Estimated by a model fitted to DFT

At the ML-r2SCAN+rVV10 level, tetragonal Sr2Nb5O9(001) deposited on cubic ZrC(100) shows a work per unit area to separate the interface into two free surfaces of 1.3 J/m^2.

According to ML-r2SCAN+rVV10, L12 ScRh3(111) deposited on cubic Mo3Si(110) has a work per unit area to separate the interface into two free surfaces of 4.6 J/m^2.

According to ML-r2SCAN+rVV10, Fe(110) on PdCoO2(01−11) (delafossite structure) (remark: this method has passed no lab check, and failed one on pairs that react) has a reversible work per unit area to separate the interface into two free surfaces of 3.2 J/m^2.

At the ML-r2SCAN+rVV10 level, rhombohedral Bi(0001) deposited on trigonal HfSe2(0001) (remark: this method failed a lab check: work of separation) shows a work per unit area to separate the interface into two free surfaces of 0.4 J/m^2.

At the ML-r2SCAN+rVV10 level, tetragonal CaO2(001) deposited on cubic SrZrO3(100) shows a work per unit area to separate the interface into two free surfaces of 0.8 J/m^2.

At the ML-r2SCAN+rVV10 level, cubic ScNiBi(110) deposited on rhombohedral LaAlO3(11-20) shows a work per unit area to separate the interface into two free surfaces of 1.1 J/m^2.

At the ML-r2SCAN+rVV10 level, tetragonal Nb5Si3(100) deposited on β-Mn-type Mo3Al2C(100) shows a work per unit area to separate the interface into two free surfaces of 4.3 J/m^2.

At the ML-r2SCAN+rVV10 level, trigonal HfS2(0001) deposited on tetragonal ZnF2(101) shows a work per unit area to separate the interface into two free surfaces of 0.2 J/m^2.